These calculated values have been blurred a little, so none is exact

We ran approximate HSE on N on O's site next to Y on Hf's site in monoclinic HfO2 (P21/c) (remark: the host may rearrange around N_O–Y_Hf(+5); N_O–Y_Hf(+5) may not be converged; N_O(+5) may not be converged) and found that its binding energy (positive if they attract) (N_O(+5) + Y_Hf(0) → N_O–Y_Hf(+5)) is 1.56 eV.
We ran approximate HSE on S on C's site next to S on C's site in 4H-SiC (P63mc) and found that its transition level above valence band (+3/+2) is 2.09 eV.